Rb3DyV2O8 [P-3m1] by ML-HSE06 → high-frequency dielectric constant 3.0